# Approximate values from a learned model for real and hypothetical materials

Zr (zirconium) (space group P6_3/mmc), dilute solid solution of antimony
functional: ML-r2SCAN
dissolution energy from the elemental solute: -1.50 eV

ZnCdSe (Zn content 18.75%)/MgTe heterojunction grown on Zn0.125Cd0.875Se(001)
functional: ML-HSE06+SOC
remark: this method failed a lab check
band offset CBM(MgTe) − CBM(Zn0.1875Cd0.8125Se): 1.57 eV

Zn2Mn2Hf (space group C2/m)
functional: ML-r2SCAN
modulus of rigidity (G): 47.7 GPa

SnCdBeRb3Cl9 (space group Fmmm)
functional: ML-r²SCAN+rVV10
hole effective mass mp*: 1.26 m0